Machine-learning estimates, not calculations

the interface between Re (0001) and ζ-Fe2N-type V₂C (110) was studied in surrogate r2SCAN+rVV10 (remark: this method has passed no lab check, and failed one on pairs that react), where its work of separation equals 5 J m⁻². Pm-3m YMg(100) on I41md TaAs(001) was studied in surrogate r2SCAN+rVV10, where its work of separation equals 3.2 J m⁻². HfW₂ (110) grown on TmAu (100) was studied in surrogate r2SCAN+rVV10, where its work of separation equals 3.9 J m⁻². Within surrogate r2SCAN+rVV10, P3221 SiO2(10-10) on Fdd2 PtF4(010) is found to have a work of separation of 2.5 J m⁻². P-6m2 ZrTe(10-11) on C2/c Cu6Sn5(100) was studied in surrogate r2SCAN+rVV10, where its work of separation equals 2 J m⁻². Mo₂C (111) grown on Zr₅Te₄ (110) was studied in surrogate r2SCAN+rVV10, where its work of separation equals 2.3 J m⁻². Pm-3m YPt3(100) on P63/mmc InGaO3(11-20) was studied in surrogate r2SCAN+rVV10 (remark: this method failed a lab check: work of separation), where its work of separation equals 3.2 J m⁻². Within surrogate r2SCAN+rVV10, Bi₂MoO₆ (100) grown on BaI₂ (001) is found to have a work of separation of 0.7 J m⁻².